compound  functional  remark  VBM of the first layer relative to the second layer [eV]
LaAl0.5Sc0.5O3/La0.5Y0.5Sc0.75In0.25O3 on PbHfO3(001)  an ML model of a dielectric-dependent hybrid+SOC  this method failed a lab check  0.03
SrSnO3/YScO3 heterojunction, (001) orientation, at the in-plane lattice constant of LaAlO3  an ML model of a dielectric-dependent hybrid+SOC  this method failed a lab check  -0.85
KTaxSb1−xO3 (x = 0.25)/KTaxNb1−xO3 (x = 0.75) heterojunction, (001) orientation, at the in-plane lattice constant of BaSn0.25Ti0.75O3  an ML model of a dielectric-dependent hybrid+SOC  this method failed a lab check  -0.32
AgSbO3/LaGaO3 heterojunction, (001) orientation, at the in-plane lattice constant of PbTiO3  an ML model of a dielectric-dependent hybrid+SOC  this method failed a lab check  0.67
β-Al0.5Ga1.5O3/β-Al1.25In0.5Ga0.25O3 on β-Al0.25Ga1.75O3(010)  an ML model of a dielectric-dependent hybrid+SOC  this method failed a lab check  0.20
KTaxSb1−xO3 (x = 0.5)/SrZrxTi1−xO3 (x = 0.25) heterojunction, (001) orientation, at the in-plane lattice constant of SrHf0.75Sn0.25O3  an ML model of a dielectric-dependent hybrid+SOC  this method failed a lab check  -0.46
KNbxSb1−xO3 (x = 0.75)/LaAlxLu1−xO3 (x = 0.75) heterojunction, (001) orientation, at the in-plane lattice constant of KTaO3  an ML model of a dielectric-dependent hybrid+SOC  this method failed a lab check  -0.41
β-(AlxGa1−x)2O3 (x = 0.75)/β-AlInxGa1−xO3 (x = 0.5) heterojunction, (010) orientation, at the in-plane lattice constant of β-Al0.75Ga1.25O3  an ML model of a dielectric-dependent hybrid+SOC  this method failed a lab check  -0.15
β-AlInxGa1−xO3 (x = 0.25)/β-AlInxGa1−xO3 (x = 0.5) heterojunction, (−201) orientation, at the in-plane lattice constant of β-Al0.25Ga1.75O3  an ML model of a dielectric-dependent hybrid+SOC  this method failed a lab check  -0.30
LaxY1−xGaO3 (x = 0.5)/NaSbO3 heterojunction, (001) orientation, at the in-plane lattice constant of PbTiO3  an ML model of a dielectric-dependent hybrid+SOC  this method failed a lab check  0.55
PbHfxTi1−xO3 (x = 0.75)/BaSnxTi1−xO3 (x = 0.25) heterojunction, (001) orientation, at the in-plane lattice constant of Sr0.5Ca0.5Hf0.25Sn0.75O3  an ML model of a dielectric-dependent hybrid+SOC  this method failed a lab check  0.96
KTaxSb1−xO3 (x = 0.5)/SrZrO3 heterojunction, (001) orientation, at the in-plane lattice constant of KTaO3  an ML model of a dielectric-dependent hybrid+SOC  this method failed a lab check  -0.13
β-(AlxGa1−x)2O3 (x = 0.25)/β-Al1.25In0.25Ga0.5O3 heterojunction, (001) orientation, at the in-plane lattice constant of β-Al1.5In0.5O3  an ML model of a dielectric-dependent hybrid+SOC  this method failed a lab check  0.25
β-Al0.75Ga1.25O3/β-AlGaO3 on β-Al1.5In0.5O3(001)  an ML model of a dielectric-dependent hybrid+SOC  this method failed a lab check  0.06
SrZrxTi1−xO3 (x = 0.25)/YScO3 heterojunction, (001) orientation, at the in-plane lattice constant of Ba0.5Pb0.5TiO3  an ML model of a dielectric-dependent hybrid+SOC  this method failed a lab check  0.02
β-AlGaO3/β-Al1.5Ga0.5O3 on β-Al1.25In0.5Ga0.25O3(010)  an ML model of a dielectric-dependent hybrid+SOC  this method failed a lab check  0.14
Ca0.5Pb0.5HfO3/PbHfO3 on Ca0.5Pb0.5HfO3(001)  an ML model of a dielectric-dependent hybrid+SOC  this method failed a lab check  0.23
LaLuO3/LaScO3 heterojunction, (001) orientation, at the in-plane lattice constant of CaHfO3  an ML model of a dielectric-dependent hybrid+SOC  this method failed a lab check  0.43
NaSbO3/SrHfxGe1−xO3 (x = 0.5) heterojunction, (001) orientation, at the in-plane lattice constant of NdGaO3  an ML model of a dielectric-dependent hybrid+SOC  this method failed a lab check  -0.53
PbGeO3/Ca0.5Pb0.5Zr0.5Sn0.5O3 heterojunction, (001) orientation, at the in-plane lattice constant of NaTa0.25Nb0.75O3  an ML model of a dielectric-dependent hybrid+SOC  this method failed a lab check  -0.21
β-Al0.5Ga1.5O3/β-Al0.5In0.5GaO3 on β-Al1.25In0.25Ga0.5O3(010)  an ML model of a dielectric-dependent hybrid+SOC  this method failed a lab check  -0.19
LaLuO3/AgTaO3 heterojunction, (001) orientation, at the in-plane lattice constant of KNbO3  an ML model of a dielectric-dependent hybrid+SOC  this method failed a lab check  -0.17
β-AlxIn1−xGaO3 (x = 0.75)/β-Al1.25In0.25Ga0.5O3 heterojunction, (001) orientation, at the in-plane lattice constant of β-Al0.25In0.25Ga1.5O3  an ML model of a dielectric-dependent hybrid+SOC  this method failed a lab check  0.20
CaHfO3/YxBi1−xScO3 (x = 0.5) heterojunction, (001) orientation, at the in-plane lattice constant of KTaO3  an ML model of a dielectric-dependent hybrid+SOC  this method failed a lab check  -1.39